Estimated by a model fitted to DFT

estimated r2SCAN+rVV10 predicts that a film of MgBe2N2(0001) on AuI(001) has a work of separation of 0.3 J/m².

estimated r2SCAN+rVV10 gives a film of CuGaO2(01-12) on Cu2CdGeTe4(001) a work of separation of 0.7 J/m².

estimated r2SCAN+rVV10 predicts that a film of BaPd(010) on ZrAl3(001) has a work of separation of 1.3 J/m².

estimated r2SCAN+rVV10 gives I41/amd MoB(001) on R-3m TlBiS2(10-11) (remark: this method failed a lab check: work of separation) a work of separation of 1.1 J/m².

estimated r2SCAN+rVV10 gives a film of Ti2GaC(0001) on Cu3Sn(100) a work of separation of 3.7 J/m².

estimated r2SCAN+rVV10 gives a film of NiSi2(111) on Ga3PO7(11-20) (remark: this method failed a lab check: work of separation) a work of separation of 2.1 J/m².

estimated r2SCAN+rVV10 gives a film of In(001) on NbB(111) a work of separation of 2.4 J/m².

estimated r2SCAN+rVV10 gives Y(0001) on HfSi2(111) (C49 structure) (remark: this method has passed no lab check, and failed one on pairs that react) a work of separation of 3.2 J/m².